These calculated values have been blurred a little, so none is exact

- alpha-Al2O3, F_O-Y_Al pair: approximate HSE06 +1/-1 thermodynamic level (from VBM) 6.82 eV
- zinc-blende GaP, complex of S at a P site and a Ga vacancy: approximate HSE06 transition level above valence band (-1/-2) 0.65 eV
- β-Ga2O3, titanium replacing a gallium atom beside nitrogen replacing an oxygen atom: approximate HSE06 (remark: at or just beyond a band edge in HSE06) 0/-1 charge-state transition energy above the VBM 4.63 eV
- monoclinic ZrO2, substitutional Y on the Zr site next to La at a site normally held by Zr: approximate HSE06 (remark: the host may rearrange around La_Zr–Y_Zr(+2); the host may rearrange around La_Zr–Y_Zr(+1)) +2/+1 thermodynamic level (from VBM) -0.06 eV
- 4H-SiC (P63mc), one F atom in an interstitial position directly beside Si occupying one C site: approximate HSE06 ε(+1/-1) − E_V 1.72 eV
- monoclinic HfO2 (P21/c), 1NN complex of an empty Hf lattice site with the Li_i defect: approximate HSE06 (remark: the host may rearrange around v_Hf–Li_i(+1)) +1/-1 charge-state transition energy above the VBM 1.47 eV
- cubic GaAs, Be_Ga-Ga_As pair: approximate HSE06 (remark: at or just beyond a band edge in HSE06) ε(-2/-3) above the valence band maximum 1.15 eV
- hexagonal La2O3 (P-3m1), first-neighbour pair formed by one Hf atom in place of a host La atom and Zr occupying one La site: approximate HSE06 (remark: a level of Hf_La–Zr_La(-1) may be missing) transition level above valence band (0/-1) 5.06 eV
- wurtzite GaN (P63mc), nearest-neighbour pair of substitutional In on the Ga site and an interstitial Ga atom: approximate HSE06 (remark: the host may rearrange around In_Ga–Ga_i(-1)) E(+1/-1) − E_VBM 2.85 eV
- Si2N2O (Cmc21), C_N-V_N pair: approximate HSE06 (remark: C_N–v_N can rearrange into a lower defect) +3/+2 level, VBM-referenced 0.28 eV
- cubic BN, C on the N site: approximate HSE06 (+1/0) level measured from the valence band maximum 0.03 eV
- zinc-blende ZnTe, P occupying one Te site immediately neighbouring P at a site normally held by Te: approximate HSE06 +1/0 charge-state transition energy above the VBM -0.25 eV